Surrogate-model predictions

[surrogate hybrid DFT (HSE06)] wurtzite gallium mononitride, Y-Sb pair (Y_Ga–Sb_Ga): pairing energy for Sb_Ga²⁺ + Y_Ga⁰ + e⁻ ⇌ (Sb_Ga–Y_Ga)⁺ (energy cost of separating the pair) = 0.03 eV